Machine-learning estimates, not calculations

At the ML-r²SCAN+rVV10 level, Os(0001) deposited on GeO2(0001) (quartz structure) (remark: this method failed a lab check: a work of adhesion's change between two substrates) shows a work of separation of 0.68 J/m².
At the ML-r²SCAN+rVV10 level, a HfTe2(0001)/Zr5Al3C(0001) junction shows a work of separation of 1.38 J/m².
At the ML-r²SCAN+rVV10 level, a Pt(100)/Co2MnAl(110) junction shows a work of separation of 5.06 J/m².
At the ML-r²SCAN+rVV10 level, a MoP(10-10)/MnPt(110) junction shows a work of separation of 3.12 J/m².
According to ML-r²SCAN+rVV10, a cubic GaN(111)B/WS2(0001) junction has a work of separation of 0.47 J/m².
According to ML-r²SCAN+rVV10, Pmmn TaNi3(010) on Pm-3m ZrIr3(100) has a work of separation of 5.24 J/m².
According to ML-r²SCAN+rVV10, a Rb2PtC2(10-10)/MgIn2S4(100) junction has a work of separation of 0.54 J/m².
At the ML-r²SCAN+rVV10 level, a DyH2(110)/TiO2(101) (I41/amd) junction (remark: this method failed a lab check: work of separation) shows a work of separation of 2.03 J/m².
At the ML-r²SCAN+rVV10 level, a NbPd3(112)/Cr2O3(01-12) junction (remark: this method failed a lab check: work of separation) shows a work of separation of 2.6 J/m².
At the ML-r²SCAN+rVV10 level, Zn(0001) on BaO(001) (rock salt structure) (remark: this method failed a lab check: a work of adhesion's change between two substrates) shows a work of separation of 0.82 J/m².
At the ML-r²SCAN+rVV10 level, a TiSi2(001) (Cmcm)/Y2Si2O7(010) junction (remark: this method failed a lab check: work of separation) shows a work of separation of 0.86 J/m².
At the ML-r²SCAN+rVV10 level, Imm2 Cu2GeTe3(010) on R-3m B6As(10-11) (remark: this method failed a lab check: work of separation) shows a work of separation of 1.39 J/m².